Approximate values from a learned model for known or invented materials (not first-principles results)

compound & space group & system & method & energy to exchange two nearby atoms [eV] \\
\hline
ZnAlOP & Pmc2₁ & interchange of one Al atom and one Zn atom, charge: 0 & ML-r2SCAN & 1.3 \\
Sr₃Sn₂Si₂ & Immm & interchange of one Sn atom and one Si atom, charge: 0 & ML-r2SCAN & 0.3 \\
ScRu₂Sb & Fm3̄m & interchange of one Sb atom and one Ru atom, charge: 0 & ML-r2SCAN & 4.6 \\
DyYFe₂Te & Pc & interchange of one Fe atom and one Dy atom, charge: 0 & ML-r2SCAN & 3.1 \\
NdRhGa₅ & P4/mmm & interchange of one Ga atom and one Rh atom, charge: 0 & ML-r2SCAN & 1.9 \\
NaSrInF₆ & P3̄1c & interchange of one Na atom and one Sr atom, charge: 0 & ML-r2SCAN+rVV10 & 1.1 \\
Si(CN₂)₂ & Pn3̄m & interchange of one C atom and one N atom, charge: 0 & ML-r2SCAN & 2.8 \\
SrY₂As₂ & P3̄ & interchange of one Sr atom and one Y atom, charge: 0 & ML-r2SCAN & 0.8 \\
Rb₂Mg₃AgGe₄ & C2 & interchange of one Ag atom and one Ge atom, charge: 0 & ML-r2SCAN & 0.0 \\
AgGaSe₂ & I4̄2d & interchange of one Ag atom and one Ga atom, charge: 0 & ML-r2SCAN & 1.5 \\
NASICON-type RbHf₂(PO₄)₃ & - & interchange of one Hf atom and one Rb atom, charge: 0 & ML-r2SCAN & 7.2 \\
ZrIr₃ & Pm3̄m & interchange of one Ir atom and one Zr atom, charge: 0 & ML-r2SCAN & 3.4 \\
Al₂TiIr₅B₂ & P4/mbm & interchange of one Al atom and one Ti atom, charge: 0 & ML-r2SCAN & 0.5 \\
Mg₂Mn₃O₈ & C2/m & interchange of one Mn atom and one Mg atom, charge: 0 & ML-r2SCAN & 1.6 \\
SnTe & Pnma & interchange of one Te atom and one Sn atom, charge: 0 & ML-r2SCAN+rVV10 & 2.1 \\
OsAg2Sb & I41/amd & Ag and Os on each other's sites, charge: 0 & ML-r2SCAN & 1.1 \\
Ba3Hf2ZrGe4 & P1 & Hf and Zr on each other's sites, charge: 0 & ML-r2SCAN & -0.1 \\
Ca₃Pt₂Ge₂ & Immm & interchange of one Pt atom and one Ge atom, charge: 0 & ML-r2SCAN & 0.9 \\
SrMg4O5 & Cmcm & Mg and Sr on each other's sites, charge: 0 & ML-r2SCAN+U & 0.8 \\
C11H8ClN3O & P-1 & Cl and H on each other's sites, charge: 0 & ML-r2SCAN & 2.0 \\
Bi4Ti3O12 & I-43d & Bi and Ti on each other's sites, charge: 0 & ML-r2SCAN & 2.0 \\
Ba₂AuN & Cmcm & interchange of one Au atom and one Ba atom, charge: 0 & ML-r2SCAN & 2.7 \\
ScFeSi & Pnma & interchange of one Fe atom and one Si atom, charge: 0 & ML-r2SCAN & 2.2 \\
CuGe3Se4 & Pmn21 & Cu and Se on each other's sites, charge: 0 & ML-r2SCAN+rVV10 & 1.5 \\